Crystal; Method; Remark; E_form [eV atom⁻¹]
silicon scandium yttrium titanium oxide glass (Sc/(Si+Sc+Y+Ti) = 0.18, Y/(Si+Sc+Y+Ti) = 0.13, Ti/(Si+Sc+Y+Ti) = 0.06); ML-r²SCAN; a learned potential made the glass; -3.17
tantalum silicon aluminum oxide glass (Si/(Ta+Si+Al) = 0.29, Al/(Ta+Si+Al) = 0.07); ML-r²SCAN; a learned potential made the glass; -2.93
Te-S-Sb-Ge glass (17 at.% S, 14 at.% Sb and 9 at.% Ge, balance Te); ML-r2SCAN+D3; a learned potential made the glass; -0.01
SiLaYON glass (27.9 at.% Si, 7.4 at.% La, 3.5 at.% Y, 39.2 at.% O and 22 at.% N); ML-r²SCAN; a learned potential made the glass; -2.43
AlGaON glass (27.1 at.% Al, 14.6 at.% Ga, 50.2 at.% O and 8.2 at.% N); ML-r²SCAN; a learned potential made the glass; -2.54
silicon magnesium oxide glass (Mg/(Si+Mg) = 0.46); ML-r²SCAN; a learned potential made the glass; -2.92
tantalum silicon lanthanum oxide glass (Si/(Ta+Si+La) = 0.33, La/(Ta+Si+La) = 0.23); ML-r²SCAN; a learned potential made the glass; -3.14
amorphous As57Al43 oxynitride with 30% N; ML-r²SCAN; a learned potential made the glass; -1.90